{"compound": "Co4Sr3Te4", "space_group": "I-43m, No. 217", "method": "ML-DFT (r2SCAN)", "shear modulus [GPa]": 29.1}